# Values estimated by a neural network for materials that may not exist (not simulated directly)

We ran ML-r2SCAN+rVV10 on amorphous silicon aluminum tantalum oxide (Al/(Si+Al+Ta) = 0.31, Ta/(Si+Al+Ta) = 0.22) (remark: a learned potential made the glass) and found that its density ρ is 3.7 g/cm3.